{"compound": "U2W2LaB3", "space_group": "P63/mmc", "method": "ML-DFT (r2SCAN)", "G-modulus [GPa]": 71}
{"compound": "La3Ta6Cd9Ge4Ir2", "space_group": "P4mm", "method": "ML-DFT-PBEsol", "G-modulus [GPa]": 47}
{"compound": "Ti₁₀Cu₆Pd₁₂Pt₅", "space_group": "C2/m", "method": "ML-DFT (r2SCAN)", "G-modulus [GPa]": 70}
{"compound": "TiPdAg", "space_group": "P4/nmm", "method": "ML-DFT (r2SCAN)", "G-modulus [GPa]": 51}
{"compound": "KSc₃O₅", "space_group": "Pmmm", "method": "ML-DFT (r2SCAN)", "G-modulus [GPa]": 51}
{"compound": "NaPdF₄", "space_group": "P2₁/c", "method": "ML-r²SCAN+U", "G-modulus [GPa]": 19}
{"compound": "NaCaV2S5O2", "space_group": "Amm2", "method": "ML-DFT (r2SCAN)", "G-modulus [GPa]": 17}
{"compound": "Ca2Sn2AsP3", "space_group": "C2", "method": "ML-r²SCAN+rVV10", "G-modulus [GPa]": 13}